Learned estimates of DFT results for real and hypothetical materials (not calculations).

ML-r2SCAN with HSE06 band edges gives substitutional Zr on the Y site in strontium yttrium fluoride (SrYF5) (C2/c) (remark: further charges may be stable) a transition level above valence band (0/-1) of 8.91 eV.

ML-r2SCAN with HSE06 band edges gives substitutional N on the O site in TiSiO4 (F-43m) (remark: further charges may be stable) a transition level above valence band (0/-1) of 3.01 eV.

ML-r2SCAN with HSE06 band edges gives N on Te's site in Cu2MgSiTeSe3 (Cm) (remark: further charges may be stable) a transition level above valence band (0/-1) of 0.07 eV.

ML-HSE06 gives S vacancy in CuAlS2 (P-4m2) (remark: further charges may be stable) a transition level above valence band (0/-1) of 1.77 eV.